{"formula": "YSc2Al8Hg16Ge12", "sg": "P312, #149", "xc": "ML-r²SCAN", "C33 [GPa]": 91}
{"formula": "La8OTe3S3", "sg": "P-4m2, #115", "xc": "ML-r²SCAN+rVV10", "C33 [GPa]": 109}
{"formula": "Rb8In2O7", "sg": "C2/m", "xc": "ML-r²SCAN+rVV10", "C33 [GPa]": 56}
{"formula": "Ta2Cu3Pt2", "sg": "C2/m, #12", "xc": "ML-r²SCAN", "C33 [GPa]": 323}
{"formula": "SmAc3Be4O10", "sg": "P1, #1", "xc": "ML-r²SCAN", "C33 [GPa]": 260}
{"formula": "C6H8Fe2Br2N2", "sg": "P-1, #2", "xc": "ML-r²SCAN+rVV10", "C33 [GPa]": 28}
{"formula": "Ti3V3Sn2", "sg": "R32, #155", "xc": "ML-r²SCAN", "C33 [GPa]": 170}
{"formula": "CaZn2Sb2", "sg": "P-3m1, #164", "xc": "ML-r²SCAN+rVV10", "C33 [GPa]": 82}
{"formula": "Hg2ZnS3", "sg": "Cmc21", "xc": "ML-r²SCAN+rVV10 and r²SCAN", "C33 [GPa]": 104}
{"formula": "KSb2O2(PO4)(P2O7)", "sg": "C2/c, #15", "xc": "ML-r²SCAN+U", "C33 [GPa]": 107}
{"formula": "Zr3ZnC", "sg": "Cmcm, #63", "xc": "ML-r²SCAN", "C33 [GPa]": 251}
{"formula": "ScYNi2Ge4", "sg": "Amm2", "xc": "ML-r²SCAN", "C33 [GPa]": 169}
{"formula": "LiYU3CuO11", "sg": "Pbcm, #57", "xc": "ML-r²SCAN", "C33 [GPa]": 247}
{"formula": "AgAlSnS3", "sg": "P21/m, #11", "xc": "ML-r²SCAN+rVV10", "C33 [GPa]": 81}
{"formula": "BaAu2LaLi", "sg": "P4/nmm, #129", "xc": "ML-r²SCAN", "C33 [GPa]": 58}
{"formula": "SrYSc3Ti2O", "sg": "I212121, #24", "xc": "ML-r²SCAN", "C33 [GPa]": 103}